Estimated by a model fitted to DFT

compound, system, theory, remark, transition level below conduction band (+1/0) [eV]
alpha-Al2O3, Cd_Al-Hf_Al complex, ML-DFT-HSE06, shallow levels aren't counted, 7.55